Surrogate-model predictions.

[ML-r2SCAN] MgWIn6 (P4/mmm): Poisson's coefficient ν = 0.348
[ML-r2SCAN] Nb14PdPt (Cmmm): Poisson's coefficient ν = 0.362
[ML-r2SCAN] MnCu6Sb (Fm-3m): Poisson's coefficient ν = 0.344
[ML-r2SCAN] Ti3PdZn2 (P4mm): Poisson's coefficient ν = 0.307
[ML-r2SCAN] LaMg2Cd2PPt2 (P4/mmm): Poisson's coefficient ν = 0.340
[ML-r2SCAN] NbZn2As2Ir2Ru2W3 (Amm2): Poisson's coefficient ν = 0.315
[ML-r²SCAN+rVV10] PbIn4S7 (P-3m1): Poisson's coefficient ν = 0.313
[ML-r2SCAN] Ho2Zn(TiO4)2(TeO3)2 (P-1): Poisson's coefficient ν = 0.278
[ML-r²SCAN+rVV10] platinum(IV) fluoride (Cmmm): Poisson's coefficient ν = 0.281
[ML-r2SCAN] USbN (C2/m): Poisson's coefficient ν = 0.269
[ML-r2SCAN] Y3Mg3PtAl2 (P-62m): Poisson's coefficient ν = 0.260
[ML-r²SCAN+U] Cs2LiTiF6 (C2/m): Poisson's coefficient ν = 0.301
[ML-r2SCAN] Y2Li2Sn2N (I4/mmm): Poisson's coefficient ν = 0.248
[ML-r2SCAN] KAu2Zn2In (P-3m1): Poisson's coefficient ν = 0.315
[ML-r²SCAN+U] BiLiV2O8 (P-3m1): Poisson's coefficient ν = 0.311
[ML-r2SCAN] antiperovskite Nd3InC: Poisson's coefficient ν = 0.204